Compound & Space group & Functional & Heat of formation [eV atom⁻¹] \\
\hline
tetragonal ordered RbBaAl$_{0.5}$Ga$_{0.5}$H$_6$ & P4/mmm & ML-r²SCAN & -0.4 \\
orthorhombic AlMgY$_2$ & Cmcm & ML-r²SCAN & -0.3 \\
YMnAg & Imma & ML-r²SCAN & -0.2 \\
CaBeSi & P63/mmc & ML-r²SCAN & -0.4 \\
monoclinic Ge$_{14}$H$_{14}$CuIN$_2$O$_2$ & Pc & ML-r2SCAN+rVV10 & -0.2 \\
tetragonal GaSrMg$_2$ & P4/mmm & ML-r²SCAN & -0.2 \\
monoclinic Mg$_2$NpK$_2$S$_6$ & C2/m & ML-r2SCAN+rVV10 & -1.5 \\
orthorhombic Ga$_2$Pt$_3$Zn$_3$ & Pmmm & ML-r²SCAN & -0.5 \\